Estimated by a model fitted to DFT

Q: What does ML-estimated r2SCAN+rVV10 give for Y3Ge5 (001) with a BaNbO3 (100) overlayer?
A: The interface separation energy is 1.83 J m⁻².

Q: What does ML-estimated r2SCAN+rVV10 give for ZnSnP2 (110) with a RbHoS2 (0001) overlayer?
A: The interface separation energy is 0.23 J m⁻².

Task: estimate the ML-estimated r2SCAN+rVV10 result for Y5Si3 (0001) with a MoC (10-10) overlayer.
Answer: interface separation energy 3.18 J m⁻²

Q: What does ML-estimated r2SCAN+rVV10 give for AlTaO4 (010) with a TlAgTe (001) overlayer?
A: The interface separation energy is 0.65 J m⁻².

Task: estimate the ML-estimated r2SCAN+rVV10 result for ThSe2 (101) with a Sn (101) overlayer (remark: this method failed a lab check: work of separation).
Answer: interface separation energy 0.41 J m⁻²

Task: estimate the ML-estimated r2SCAN+rVV10 result for Ga4GeO8 (20-1) with a ZnTe (111)A overlayer.
Answer: interface separation energy 0.92 J m⁻²

Q: What does ML-estimated r2SCAN+rVV10 give for Ca2SnO4 (010) with a NiS (02-21) overlayer (remark: this method failed a lab check: work of separation)?
A: The interface separation energy is 0.89 J m⁻².

Task: estimate the ML-estimated r2SCAN+rVV10 result for a film of Al3Sc (111) on Mn5Si3-type Ti5Si3 (10−10) (remark: this method has passed no lab check, and failed one on pairs that react).
Answer: work of interfacial separation per unit area 2.75 J m⁻²